Ni and Si on each other's sites in gamma-Ni$_{31}$Si$_{12}$ (charge: 0) was studied in ML-r2SCAN, where its defect formation energy E$_{form}$ of a closely spaced antisite pair equals 1.46 eV.

LaFeO$_3$ (100) (Pnma)/BaTiO$_3$ (110) (P4mm), lattice match 3 was studied in ML-r2SCAN+rVV10 with HSE06 band edges, where its valence-band offset (LaFeO$_3$ minus BaTiO$_3$) equals 0.59 eV.

Within ML-HSE06, Rb$_2$NaLiBe$_4$As$_4$ (P3m1) is found to have an optical dielectric constant of 6.71.

Within ML-r2SCAN, MgBeH4 (Cmcm) is found to have a ΔH$_f$ of -0.14 eV per atom.

Within ML-r2SCAN+rVV10, amorphous SiO$_2$–K$_2$O (81.7 mol% SiO$_2$, 18.3 mol% K$_2$O) (remark: a learned potential made the glass) is found to have a modulus of elasticity of 40.4 GPa.

Within ML-r2SCAN, Sr$_5$Ga$_7$Si$_4$N$_2$ (R$\bar{3}$m) is found to have a shear modulus μ of 47.0 GPa.

PrZnPO (R$\bar{3}$m) was studied in ML-r2SCAN, where its r2SCAN-BTE orientationally averaged lattice thermal conductivity at 300 K in the isotopically pure limit equals 9.9 W m-1 K-1.

Within ML-r2SCAN, the (001) surface of Fe2NiPbO6 (P21/c) is found to have an ionization energy of 5.84 eV.

Within ML-r2SCAN+D4, a neutral Te vacancy in TmBiTe3 (P21/m) (Te-rich) is found to have an E$_{form}$ of 1.92 eV.

Within ML-GW (G0W0@r2SCAN), warwickite-type MgScO(BO$_3$) is found to have a predicted band-gap energy of 7.65 eV.

Y and Pd on each other's sites in YZrAg12Sn3Pd4 (F-43m) (charge: 0) was studied in ML-r2SCAN, where its defect formation energy E$_{form}$ of a closely spaced antisite pair equals 1.50 eV.

BaBe$_{21}$Ag$_6$Pd$_2$S$_{27}$ (C2) was studied in ML-r2SCAN+rVV10, where its bulk modulus K equals 90 GPa.